rhombohedral InF<sub>3</sub>(0001) contacted by face-centered cubic Pb(111)
functional: ML-r²SCAN+rVV10 with HSE06 band edges
remark: this method failed a lab check
Φ<sub>Bn</sub>: 0.94 eV

LaTi<sub>2</sub>Nb<sub>3</sub>MoO<sub>16</sub> (P2<sub>1</sub>/c), (010) surface plane
functional: ML-r2SCAN
E<sub>vac</sub> − E<sub>VBM</sub>: 7.44 eV

Ba<sub>3</sub>Hf<sub>2</sub>O<sub>7</sub> (I4/mmm)
functional: ML-r²SCAN+rVV10
m<sub>h</sub>: 2.79 mₑ

Sc<sub>3</sub>SnCo<sub>8</sub> (R3m), (02-21) surface plane
functional: ML-r2SCAN
surface energy γ: 1.97 J/m²

magnesium chloride (P4<sub>2</sub>/mnm), temperature: 300
functional: ML-r2SCAN
r2SCAN-BTE orientationally averaged lattice thermal conductivity at 300 K in the isotopically pure limit: 7.1 W m⁻¹ K⁻¹

Sc (Im-3m), dilute Si solute
functional: ML-r2SCAN
enthalpy of dissolution of the solute from its elemental form: -1.39 eV

β-Al<sub>0.5</sub>In<sub>0.5</sub>GaO<sub>3</sub>/β-Al<sub>0.25</sub>Ga<sub>1.75</sub>O<sub>3</sub>, (001) orientation, at the in-plane lattice constant of β-Al<sub>1.5</sub>Ga<sub>0.5</sub>O<sub>3</sub>
functional: an ML model of a dielectric-dependent hybrid+SOC
remark: this method failed a lab check
hole barrier from β-Al<sub>0.5</sub>In<sub>0.5</sub>GaO<sub>3</sub> into β-Al<sub>0.25</sub>Ga<sub>1.75</sub>O<sub>3</sub>: 0.34 eV

Mn<sub>4</sub>NF<sub>5</sub> (C2)
functional: ML-HSE06
estimated E<sub>g</sub>: 2.69 eV

La<sub>3</sub>GaTe<sub>6</sub> (Cmc2<sub>1</sub>), (110) surface plane
functional: ML-r²SCAN+rVV10
E<sub>vac</sub> − E<sub>VBM</sub>: 4.79 eV

non-crystalline Zn<sub>0.56</sub>Ga<sub>0.24</sub>Mg<sub>0.2</sub>O<sub>1.12</sub>
functional: ML-r²SCAN+rVV10
remark: a learned potential made the glass
Young's modulus of elasticity: 97 GPa

Ca5Ag3 on Ge(001)
functional: ML-r2SCAN
interfacial energy: -0.76 J/m²

trigonal CaZn<sub>2</sub>P<sub>2</sub>(0001) contacted by α-W(111)
functional: ML-r²SCAN+rVV10 with HSE06 band edges
remark: this method failed a lab check
Φ<sub>Bn</sub>: 0.61 eV

Zr3Ni on amorphous HfSiO4
functional: ML-r2SCAN
remark: a learned potential made the glass; this method failed a lab check
effective work function (EWF): 3.90 eV

Hf<sub>32</sub>O<sub>15</sub>N<sub>32</sub> (P1)
functional: ML-r2SCAN
direction-averaged coefficient of linear thermal expansion (CLTE) at 300 K: 5.5 ppm/°C

Al<sub>0.875</sub>Ga<sub>0.125</sub>As<sub>0.3125</sub>P<sub>0.6875</sub>/In<sub>0.0625</sub>Al<sub>0.9375</sub>P, (110) orientation, at the in-plane lattice constant of In<sub>0.0625</sub>Al<sub>0.9375</sub>P
functional: ML-HSE06+SOC
remark: this method failed a lab check
electron barrier from Al<sub>0.875</sub>Ga<sub>0.125</sub>As<sub>0.3125</sub>P<sub>0.6875</sub> into In<sub>0.0625</sub>Al<sub>0.9375</sub>P: -0.06 eV

crystalline HfMoN<sub>2</sub>–amorphous Al<sub>2</sub>O<sub>3</sub> interface, with 4.5 interfacial O atoms per nm²
functional: ML-r2SCAN
remark: a learned potential made the glass
work per unit area to separate the interface without relaxation: 4.24 J/m²

Ba<sub>2</sub>Ag<sub>2</sub>TeSF<sub>2</sub> (P4mm)
functional: ML-r2SCAN
total (electronic + ionic) dielectric constant: 14.4

In<sub>2</sub>Cu<sub>3</sub>O<sub>8</sub> (C2/m)
functional: ML-r2SCAN
intraband plasma frequency: 1.16 eV

K<sub>2</sub>InIO<sub>6</sub> (Fm-3m)
functional: ML-r2SCAN
estimated E<sub>g</sub>: 0.52 eV

TiN–4H-SiC(000-1) interface
functional: ML-r²SCAN with HSE06 band edges
remark: this method failed a lab check
Φ<sub>Bn</sub>: 0.93 eV

Ti<sub>2</sub>NbFe<sub>9</sub> (R-3m)
functional: ML-r2SCAN
remark: without LO-TO splitting
highest phonon wavenumber at q = 0 (without LO–TO splitting): 382 1/cm

β-Al<sub>1.5</sub>In<sub>0.5</sub>O<sub>3</sub>/β-Y<sub>1.25</sub>Ga<sub>0.75</sub>O<sub>3</sub>, (001) orientation, at the in-plane lattice constant of β-Al<sub>1.5</sub>Ga<sub>0.5</sub>O<sub>3</sub>
functional: an ML model of a dielectric-dependent hybrid+SOC
remark: this method failed a lab check
hole barrier from β-Al<sub>1.5</sub>In<sub>0.5</sub>O<sub>3</sub> into β-Y<sub>1.25</sub>Ga<sub>0.75</sub>O<sub>3</sub>: -0.17 eV

Mg<sub>3</sub>Zn<sub>3</sub>PdO<sub>8</sub> (R32), O vacancy diffusion, ion charge: -2, path: the easiest
functional: ML-HSE06 on a learned potential's paths
migration barrier E<sub>m</sub>: 1.48 eV

Be2Cu2HgTeSe3 (Fddd)
functional: ML-r2SCAN
elastic shear modulus: 26.2 GPa

HoCuGe (Pnma)
functional: ML-r2SCAN
elastic shear modulus: 62 GPa

HgCrSeO<sub>6</sub> (C2), (001) surface plane
functional: ML-r2SCAN
surface energy γ: 0.55 J/m²

Pb3Ho2Sn3S12 (Pmc21), (100) surface
functional: ML-r2SCAN
remark: 4f levels left out
E<sub>vac</sub> − E<sub>VBM</sub>: 5.78 eV

rhombohedral Bi<sub>2</sub>Te<sub>2</sub>S(0001)/cubic BaZrO<sub>3</sub>(110)
functional: ML-r²SCAN+rVV10 with HSE06 band edges
hole barrier from Bi<sub>2</sub>Te<sub>2</sub>S into BaZrO<sub>3</sub>: 1.63 eV

bilayer 1T′-MoZr<sub>2</sub>
functional: ML-r²SCAN+rVV10
remark: this method failed a lab check
work of separation: 0.393 J/m²

LaAg<sub>2</sub>S<sub>3</sub> (P-3m1)
functional: ML-r2SCAN
intraband plasma frequency: 2.36 eV

V2Se (C2/m)
functional: ML-r²SCAN+rVV10
ΔH<sub>f</sub>: -0.62 eV atom⁻¹

Sr<sub>2</sub>Ga<sub>3</sub>Al<sub>5</sub> (P-4m2)
functional: ML-r2SCAN
estimated E<sub>g</sub>: 0.00 eV